Machine-learning estimates, not calculations

zinc-blende ZnS [F-43m], diffusion of interstitial Zr, q=+2 by ML-DFT-r2SCAN => migration barrier 1.33 eV
monoclinic hafnia [P21/c], v_O-mediated P_O diffusion, q=+1 by ML-DFT-HSE06 => migration barrier 2.63 eV
tetragonal zirconium dioxide [P42/nmc], diffusion of interstitial Ni, q=+2 by surrogate DFT-HSE06 => migration barrier 2.26 eV
ZrN [Fm-3m], vacancy-mediated silver diffusion on the nitrogen sublattice, rock-salt by ML-predicted DFT-r2SCAN => migration barrier 3.75 eV
rhombohedral lithium tantalate [R3c], diffusion of interstitial I, q=-1 by ML-estimated DFT-r2SCAN => migration barrier 1.24 eV
rhombohedral LAO [R-3c], diffusion of interstitial Co, q=0 by ML-estimated DFT-r2SCAN => migration barrier 1.49 eV
corundum aluminum oxide [R-3c], diffusion of interstitial Ni, q=+3 by ML-DFT-r2SCAN => migration barrier 3.3 eV
bixbyite scandia [Ia-3], diffusion of interstitial Fe, q=0 by ML-predicted DFT-HSE06 => migration barrier 1.02 eV
fluorite-type cobalt disilicide [Fm-3m], v_Co-mediated Lu_Co diffusion by ML-estimated DFT-r2SCAN => migration barrier 2.67 eV
rutile titanium dioxide [P42/mnm], v_Ti-mediated Mo_Ti diffusion, q=-2 by ML-DFT-r2SCAN => migration barrier 2.28 eV
β-gallium(III) oxide [C2/m], diffusion of interstitial Si, q=0 by ML-DFT-HSE06 => migration barrier 0.66 eV
ordered zinc-blende Si0.5Ge0.5 [F-43m], diffusion of interstitial O, q=-2 by surrogate DFT-r2SCAN => migration barrier 1.67 eV